Estimates for ideal, clean interfaces

hexagonal Sm (0001)/cubic ScB12 (111) stack
functional: estimated r2SCAN+rVV10
interfacial work of separation: 4.47 J/m^2

P4/mbm Hf3Ge2(110) on P63/m Ti3Se4(10-10)
functional: estimated r2SCAN+rVV10
interfacial work of separation: 2.64 J/m^2

cubic La (111)/cubic VTc (111) stack
functional: estimated r2SCAN+rVV10
interfacial work of separation: 3.62 J/m^2

orthorhombic HfGe2 (010)/orthorhombic Ru5Si3 (010) stack
functional: estimated r2SCAN+rVV10
interfacial work of separation: 3.43 J/m^2